Estimated by a model fitted to DFT

monoclinic HfO2 (P21/c), I_O-Mo_Hf complex; estimated hybrid DFT (HSE06) (remark: shallow levels aren't counted); transition level above valence band (+3/+2) 2.29 eV